{"compound": "a-Sr0.7Ga0.3O1.15/4H-SiC heterojunction", "method": "ML-r²SCAN with hybrid band edges", "remark": "a learned potential made the glass; this method failed a lab check", "conduction band discontinuity (Sr0.7Ga0.3O1.15 relative to 4H-SiC) [eV]": -0.33}
{"compound": "NbZn2Al", "space_group": "P42/mmc", "method": "ML-r²SCAN", "predicted band gap [eV]": 0.00}
{"compound": "TiO2(100) (rutile type)/Cu(001) interface", "method": "ML-r²SCAN+rVV10 with HSE06 band edges", "electron injection barrier [eV]": 0.28}
{"compound": "Ag2Ge2Br3Cl3", "space_group": "Pnma", "method": "ML-r²SCAN", "predicted band gap [eV]": 2.92}
{"compound": "ordered Mg0.2Zn0.8Co", "space_group": "Pmn2_1", "method": "ML-r²SCAN", "modulus of rigidity [GPa]": 55}
{"compound": "VRh/GaN(000-1) interface", "method": "ML-r²SCAN", "interface energy per unit area [J m⁻²]": 0.33}
{"compound": "Al2 Ge2 O7", "space_group": "C2/c", "system": "interstitial Au", "method": "an ML model of the study of a defect (r²SCAN, against HSE06's band edges, with one trapped carrier's self-interaction removed)", "remark": "further charges may be stable", "formation energy of the defect with the Fermi level at mid-gap, under growth conditions that favour it [eV]": 2.71}
{"compound": "ScB12/ZnS(001) interface", "method": "ML-r²SCAN with HSE06 band edges", "remark": "this method failed a lab check", "electron injection barrier [eV]": 0.87}
{"compound": "As1 Mg2 P3 Sn2", "space_group": "C2", "system": "As on the P site", "method": "ML-DD-RSH-CAM", "remark": "further charges may be stable", "(0/-) level relative to the valence band maximum [eV]": 2.12}
{"compound": "As4 Cl6 Mo3 O8 Sr6", "space_group": "P2_13", "method": "ML-r²SCAN and r²SCAN+rVV10", "static dielectric constant κ": 10.8}
{"compound": "Al8 Ga14 Ni7 Zn8", "space_group": "C2/c", "system": "(100) surface plane", "method": "ML-r²SCAN", "electron work function [eV]": 4.45}
{"compound": "Bi", "space_group": "C2/m", "system": "dilute limit of La doping", "method": "ML-r²SCAN+rVV10", "ΔH_sol (elemental solute reference) [eV]": -1.79}
{"compound": "cubic BaSnO3(110) covered by cubic Si(110)", "method": "ML-r²SCAN+rVV10", "remark": "this method failed a lab check", "work of separation per unit area [J m⁻²]": 2.51}
{"compound": "W2B/Cd2SeTe(001) interface", "method": "ML-r²SCAN", "interface energy per unit area [J m⁻²]": 1.98}
{"compound": "Cr1 F6 K2 Li1", "space_group": "P-3m1", "method": "ML-r²SCAN+rVV10", "CBM effective mass [m0]": 13.2}
{"compound": "YbSiB4", "space_group": "Pbam", "method": "ML-r²SCAN", "free-carrier plasma frequency [eV]": 2.25}
{"compound": "a-Si16.2Al10.3La10.3O63.2", "method": "an ML model of a learned potential", "volumetric mass density [g/cc]": 3.69}
{"compound": "face-centered cubic Ag", "system": "dilute limit of Co doping", "method": "ML-r²SCAN", "ΔH_sol (elemental solute reference) [eV]": 1.19}
{"compound": "N3 O10 Rb1 Ti1", "space_group": "P2_1/m", "method": "ML-r²SCAN", "high-frequency dielectric constant": 2.60}
{"compound": "Sc2Bi2Se3S3", "space_group": "P21/c", "system": "Sc migration by the vacancy mechanism, charge: 3, path: the easiest", "method": "ML-HSE06 on a learned potential's paths", "migration barrier [eV]": 1.42}
{"compound": "Sr3CaTi8Sn4O24", "space_group": "Pmn21", "system": "(110) surface, from the bulk band edges", "method": "ML-r²SCAN", "valence band maximum below the vacuum level [eV]": 5.20}
{"compound": "NaH2GeO4·H2O", "space_group": "P21/m", "system": "(10-1) surface, from the bulk band edges", "method": "ML-r²SCAN+rVV10", "valence band maximum below the vacuum level [eV]": 6.78}
{"compound": "As3 B2 Cu1 S2 Si1 Te1", "space_group": "C222", "method": "ML-r²SCAN", "formation energy [eV/atom]": -0.21}
{"compound": "Ga0.875In0.125N/Ga0.9375Al0.0625N heterojunction, (10−10) orientation, at the in-plane lattice constant of GaN", "method": "ML-HSE06 with spin–orbit coupling", "remark": "this method failed a lab check", "valence band offset of In0.125Ga0.875N with respect to Al0.0625Ga0.9375N [eV]": 0.17}